Estimates, from a fitted model

# ML-estimated phonon thermal conductivity [W m⁻¹ K⁻¹]; ML-estimated volume per atom V₀ [Å³]; ML-estimated Debye temperature [kelvin]; ML-estimated thermal conductivity k [W/mK]
SiRhSe3 is 7.3 22 233 5.0
Eu2Bi is 1.44 37 159 1.34
MnNiAs2 is 4.21 15.1 322 7.8
CaNa4Bi2 is 0.85 30 207 1.31
LuSiBi3Au7 is 0.55 21 129 7.7
Hf3.47Fe1.53P is 6.7 17.0 302 3.77
BiSiO3 is 2.63 14.4 341 2.37
cubic SbBeAg (space group F-43m) is 3.14 18.2 247 10.5
HgGa4Sb4S is 2.33 28 232 2.41
BaCo2Sb2 is 3.22 23 247 10.8
Yb0.94Fe0.8Co3.2Sb12.07 is 1.56 22 277 1.63
Yb5Ga1.92Si0.08Sb6 is 1.66 28 195 1.37
Pb0.995Ta0.005S is 2.05 26 187 2.22
AuCu2P2 is 1.33 15.5 252 11.4
rhombohedral NiGeTe3 (space group R-3) is 2.09 26 186 1.83
Sr4BeZn3Te2S6 is 1.47 24 271 1.03
CsPdSb is 0.92 35 135 5.4
La0.445Ce0.445Fe4As12.02 is 3.45 16.9 421 3.62
RbGdZnTe3 is 0.91 34 153 0.87
SrZn2Bi2 is 1.77 29 177 1.86
CuIn0.3Al0.7Te2 is 3.98 28 216 2.66
SiAsTe3 is 0.97 29 189 0.95
LaFe1.78Ni0.22Si2 is 6.1 16.6 425 4.28
Ge2SeO is 2.17 21 223 1.92
Cu2W3Se4 is 3.16 19.1 219 2.38
Ge2TeO is 1.79 23 192 1.76
Ba2MgSb2 is 0.95 37 186 0.95
Sr5Ge3Si3Ni is 1.71 25 308 4.58
Mg0.95Be0.05Te is 6.8 32 204 4.49
Zn0.77Sr0.23S (space group P63mc) is 3.81 21 310 1.93
Dy4Ga12Co is 2.61 18.3 331 22.5
Cr0.35Mn0.65P is 12.2 12.6 543 7.7